Estimates, from a fitted model

# ML-estimated static permittivity; ML-estimated formation enthalpy [eV per atom]; ML-estimated total thermal conductivity [W/m·K]
MgPt2O5 10.3 -1.23 15.5
Tl4PbO3 22.4 -0.73 1.21
PbTi₀.₇Ge₀.₃O₃ 153 -2.25 1.43
AgGeYO₄ 10.3 -2.31 2.20
MgCa₂Ge₂O₇ 12.8 -2.73 2.35
AlAsH₂O₅ 6.9 -1.94 4.49
Ge₂SN₂ 8.6 -0.29 18.1
MoCl6 6.2 -0.88 1.47